Estimates for ideal, clean interfaces

{"formula": "P21/c Sr2B2O5(001) on P4/nmm CaHCl(001)", "xc": "ML-predicted r2SCAN+rVV10", "separation work [J m-2]": 0.27}
{"formula": "film of orthorhombic Mo2C(010) on cubic Nb3Pt(110)", "xc": "ML-predicted r2SCAN+rVV10", "separation work [J m-2]": 5.23}
{"formula": "Be(0001) in contact with Ta2O5(111)", "xc": "ML-predicted r2SCAN+rVV10", "remark": "this method failed a lab check: a work of adhesion's change between two substrates", "ideal work of separation (W_sep) [J m-2]": 0.73}
{"formula": "film of cubic Co2MnSi(211) on tetragonal SnO(001)", "xc": "ML-predicted r2SCAN+rVV10", "remark": "this method failed a lab check: work of separation", "separation work [J m-2]": 1.33}